Learned estimates of DFT results (not simulated directly).

crystal, symmetry, system, theory, result
PdRe2O8, No. 15, at 300 K, ML-r2SCAN, k_L (no isotope scattering) 2.1 W/m-K
Zn2GeOP4, No. 82, at 300 K, ML-r2SCAN, k_L (no isotope scattering) 12 W/m-K
Cs2CuH3, No. 194, -, ML-r²SCAN+rVV10, "lattice contribution to the thermal conductivity at room temperature (directional average, single isotope per element, r2SCAN + BTE) 1.3 W/m-K"
RbIr2Se3, R-3m, at 300 K, ML-r²SCAN+rVV10, k_L (no isotope scattering) 3.0 W/m-K
MnBe2Ge7Se8S3, No. 160, temperature: 300, ML-r²SCAN+rVV10, "lattice contribution to the thermal conductivity at room temperature (directional average, single isotope per element, r2SCAN + BTE) 2.9 W/m-K"
Lu2Co(SeO4)2(GeO3)2, No. 8, at 300 K, ML-r²SCAN+U, k_L (no isotope scattering) 2.6 W/m-K
Sm2Mg(SO4)2(IrO3)2, No. 2, at 300 K, ML-r²SCAN+U, k_L (no isotope scattering) 2.6 W/m-K
Na2Mg9In2Bi2As6, No. 36, at 300 K, ML-r²SCAN+rVV10, k_L (no isotope scattering) 1.1 W/m-K